Compound, Space group, Theory, Remark, Result
amorphous Al33Fe30Hf22Zr15 oxynitride with 14% N, -, ML-r²SCAN+rVV10, a learned potential made the glass, energy of formation -2.85 eV atom⁻¹
(010) Li5IO6 surface, C2/m, ML-DFT-r2SCAN, -, IP 6.13 eV